lead titanate–LaSc₀.₅Al₀.₅O₃ heterointerface (substrate: LaAl₀.₅Y₀.₅O₃(001))
functional: an ML model of a dielectric-dependent hybrid + SOC
remark: this method failed a lab check
hole barrier from the first layer into the second: 1.16 eV

β-Al₀.₂₅In₀.₂₅Ga₁.₅O₃–β-Ga₁.₂₅Al₀.₇₅O₃ heterointerface (substrate: β-Al₁.₂₅Ga₀.₇₅O₃(001))
functional: an ML model of a dielectric-dependent hybrid + SOC
remark: this method failed a lab check
hole barrier from the first layer into the second: 0.13 eV

lead titanate–KNb₀.₅Ta₀.₅O₃ heterointerface (substrate: KTaO₃(001))
functional: an ML model of a dielectric-dependent hybrid + SOC
remark: this method failed a lab check
hole barrier from the first layer into the second: 1.09 eV

KNbO3/BaSnO3 on SrTiO3(001)
functional: an ML model of a dielectric-dependent hybrid + SOC
remark: this method failed a lab check
hole barrier from the first layer into the second: 0.44 eV

PbTi₀.₅Zr₀.₅O₃–silver tantalate heterointerface (substrate: SrTiO₃(001))
functional: an ML model of a dielectric-dependent hybrid + SOC
remark: this method failed a lab check
hole barrier from the first layer into the second: 0.41 eV

LaAl0.75In0.25O3/K0.5Ag0.5NbO3 on LaAl0.75Sc0.25O3(001)
functional: an ML model of a dielectric-dependent hybrid + SOC
remark: this method failed a lab check
hole barrier from the first layer into the second: -0.69 eV

barium titanate–lanthanum scandate heterointerface (substrate: BaHf₀.₂₅Sn₀.₇₅O₃(001))
functional: an ML model of a dielectric-dependent hybrid + SOC
remark: this method failed a lab check
hole barrier from the first layer into the second: 0.37 eV

LaScO3/CaZr0.75Hf0.25O3 on PbHf0.5Ti0.5O3(001)
functional: an ML model of a dielectric-dependent hybrid + SOC
remark: this method failed a lab check
hole barrier from the first layer into the second: 0.51 eV

β-Al0.25In0.5Ga1.25O3/β-Al0.75In0.5Ga0.75O3 on β-Al0.5Ga1.5O3(−201)
functional: an ML model of a dielectric-dependent hybrid + SOC
remark: this method failed a lab check
hole barrier from the first layer into the second: 0.09 eV

BaGe₀.₂₅Hf₀.₇₅O₃–NaNb₀.₂₅Ta₀.₇₅O₃ heterointerface (substrate: NdScO₃(001))
functional: an ML model of a dielectric-dependent hybrid + SOC
remark: this method failed a lab check
hole barrier from the first layer into the second: -0.29 eV

β-In₀.₅Al₁.₅O₃–β-Al₀.₅In₀.₂₅Ga₁.₂₅O₃ heterointerface (substrate: β-Ga₂O₃(001))
functional: an ML model of a dielectric-dependent hybrid + SOC
remark: this method failed a lab check
hole barrier from the first layer into the second: -0.34 eV

PbGe₀.₇₅Zr₀.₂₅O₃–yttrium indium oxide heterointerface (substrate: BaZrSe₃(001))
functional: an ML model of a dielectric-dependent hybrid + SOC
remark: this method failed a lab check
hole barrier from the first layer into the second: 0.64 eV

barium zirconate–silver antimonate heterointerface (substrate: KNbO₃(001))
functional: an ML model of a dielectric-dependent hybrid + SOC
remark: this method failed a lab check
hole barrier from the first layer into the second: -0.87 eV

barium titanate–BiLuO₃ heterointerface (substrate: K₀.₅Ag₀.₅SbO₃(001))
functional: an ML model of a dielectric-dependent hybrid + SOC
remark: this method failed a lab check
hole barrier from the first layer into the second: -0.98 eV

YSc₀.₇₅Ga₀.₂₅O₃–La₀.₅Bi₀.₅Al₀.₂₅Sc₀.₇₅O₃ heterointerface (substrate: LaGaO₃(001))
functional: an ML model of a dielectric-dependent hybrid + SOC
remark: this method failed a lab check
hole barrier from the first layer into the second: -0.91 eV

Sr0.5Pb0.5Sn0.75Ti0.25O3/CaSnO3 on BiScO3(001)
functional: an ML model of a dielectric-dependent hybrid + SOC
remark: this method failed a lab check
hole barrier from the first layer into the second: 1.34 eV

K0.5Na0.5TaO3/PbZr0.25Ti0.75O3 on NaTaO3(001)
functional: an ML model of a dielectric-dependent hybrid + SOC
remark: this method failed a lab check
hole barrier from the first layer into the second: -1.42 eV

PbGe₀.₇₅Ti₀.₂₅O₃–LaSc₀.₇₅Al₀.₂₅O₃ heterointerface (substrate: CaHfO₃(001))
functional: an ML model of a dielectric-dependent hybrid + SOC
remark: this method failed a lab check
hole barrier from the first layer into the second: 0.86 eV

KNb₀.₅Ta₀.₅O₃–LaSc₀.₇₅Al₀.₂₅O₃ heterointerface (substrate: SrTiO₃(001))
functional: an ML model of a dielectric-dependent hybrid + SOC
remark: this method failed a lab check
hole barrier from the first layer into the second: -0.17 eV

lanthanum gallate–KNb₀.₅Ta₀.₅O₃ heterointerface (substrate: PbZr₀.₅Ge₀.₅O₃(001))
functional: an ML model of a dielectric-dependent hybrid + SOC
remark: this method failed a lab check
hole barrier from the first layer into the second: -0.09 eV

strontium germanate–potassium tantalate heterointerface (substrate: YAl₀.₂₅Lu₀.₇₅O₃(001))
functional: an ML model of a dielectric-dependent hybrid + SOC
remark: this method failed a lab check
hole barrier from the first layer into the second: 0.39 eV

LaIn₀.₂₅Sc₀.₇₅O₃–PbSn₀.₅Hf₀.₅O₃ heterointerface (substrate: Ba₀.₅Pb₀.₅Zr₀.₅Ge₀.₅O₃(001))
functional: an ML model of a dielectric-dependent hybrid + SOC
remark: this method failed a lab check
hole barrier from the first layer into the second: -0.63 eV

β-In0.25Ga1.75O3/β-Al0.5In0.5GaO3 on β-Ga2O3(−201)
functional: an ML model of a dielectric-dependent hybrid + SOC
remark: this method failed a lab check
hole barrier from the first layer into the second: -0.27 eV

Pb₀.₅Sr₀.₅ZrO₃–BaSn₀.₂₅Hf₀.₇₅O₃ heterointerface (substrate: KTaO₃(001))
functional: an ML model of a dielectric-dependent hybrid + SOC
remark: this method failed a lab check
hole barrier from the first layer into the second: 1.39 eV